Compound & Symmetry & Functional & Predicted dE_g/d ln V [eV] \\
\hline
monoclinic C$_2$H$_7$CuN$_6$O & P2$_1$/c & ML-r²SCAN+rVV10 & 1.14 \\